These calculated values have been blurred a little, so none is exact

According to approximate HSE06, C replacing an O atom paired with Ca at a Hf site in m-HfO2 has a -1/-3 ionization level above the VBM of 4.45 eV.
According to approximate HSE06, the F_i-H_i pair in α-quartz SiO2 (remark: F_i can rearrange into a lower defect) has a E_B (neutral) of 5.94 eV.
According to approximate HSE06, a nearest-neighbor pair of substitutional Nb on the Ti sublattice and Al in place of one Ti atom in anatase TiO2 (remark: the host may rearrange around Al_Ti–Nb_Ti(+2)) has a transition level above valence band (+2/+1) of 0.28 eV.
According to approximate HSE06, one Be atom in place of a host B atom in the first coordination shell of one H atom in an interstitial position in bulk hexagonal BN has a Fermi-level-dependent binding energy at the valence band's top of 1.63 eV.
At the approximate HSE06 level, a V_O vacancy beside a F atom occupying an O site in hafnon, HfSiO4 shows an equilibrium binding energy at the valence band's top of 0.44 eV.
At the approximate HSE06 level, Ge on Zr's site next to a vacancy of Zr in monoclinic ZrO2 (remark: Ge_Zr–v_Zr(-4) may not be converged; v_Zr can rearrange into a lower defect) shows a binding energy (positive if they attract) (Fermi level at mid-gap) of 0.65 eV.
According to approximate r2SCAN, Ru interstitial carrying total charge 0 in zinc-blende ZnTe (unpaired electrons: 2) (remark: The search reached its limit of time before it had tried every likely hop, so a lower path is likelier than usual) has a migration energy (in all three dimensions) of 0.95 eV.
At the approximate HSE06 level, B occupying one Mg site as a nearest neighbour of a single O vacancy in MgO (Fm-3m) (remark: B_Mg–v_O can rearrange into a lower defect) shows a binding energy of the neutral pair of 1.05 eV.
According to approximate HSE06, the B_C-Ga_Si complex in 4H-SiC has a pair binding energy at total charge -2 of -1.17 eV.
According to approximate HSE06, the Mg_Ga-Mg_Ga pair in wurtzite GaN has a E(-1/-2) − E_VBM of 1.03 eV.
At the approximate HSE06 level, the N_O-Si_Ga pair in monoclinic Ga2O3 shows a binding energy of the 0 complex of 0.35 eV.
At the approximate HSE06 level, yttrium on the aluminum site next to an extra, interstitial oxygen atom in α-Al2O3 shows an equilibrium binding energy at mid-gap of 0.67 eV.
At the approximate HSE06 level, one Zn atom in place of a host Si atom directly beside a single Zn atom replacing Si in c-Si shows a charge-conserving binding energy for Zn_Si(0) + Zn_Si(0) → Zn_Si–Zn_Si(0) of 1.58 eV.
According to approximate HSE06, F substituting for O paired with P at a Si site in sinoite (Si2N2O) has a ε(+1/0) measured down from the conduction band edge of 5.17 eV.
According to approximate HSE06, Ta on the W site next to a W vacancy in tungstenite (WS2) (P63/mmc) has a (-1/-2) level measured from the valence band maximum of 1.03 eV.
According to approximate HSE06, a single H interstitial directly beside the Si monovacancy in zircon, ZrSiO4 (remark: v_Si can rearrange into a lower defect) has a complex binding energy with E_F at the host's own trapped electron's level of 0.34 eV.